Estimates, from a fitted model

For each compound: ML-estimated Debye temperature [K]; ML-estimated bulk modulus [gigapascals]
BaBe6Cu2Sb4P2 is 360 70
LaRhBi is 200 88
C2SbH6MoN9O (P-1) is 270 20.2
Mg(MnSb)6 is 260 48.9
Na0.12Ca0.88Cu3Ru4O12 (#204) is 510 227
Ni5ZnP is 410 177
Na4Ir2OF10 is 280 40.5
YbIr2Sb2 is 200 135
Pr2Rh2F is 220 101
Ca2AlTaO6 is 590 181
ReAlO4 is 630 239
Ta4NbN4 is 460 307
cubic perovskite CsZnF3 is 330 67
VSbRu2 is 320 206
Ho2MgSi2 is 390 83
YN2 is 510 160
LiCaP (#62) is 490 50
LaSi3P is 410 90
Ti0.9Ce0.1Si2 is 660 139
Li0.88Nb3O2.03N1.97 is 450 209
Na0.53Ca0.47Cu3Ru4O12 is 530 227
SrMgAg2As2 (#164) is 240 56
Ba0.86Ca0.14Sn3 is 190 35.0
LaGaTe is 230 60